Output of a DFT surrogate for possibly hypothetical materials.

CuPd2Co in R-3m, rhombohedral by ML-r2SCAN meta-GGA => predicted band gap 0.00 eV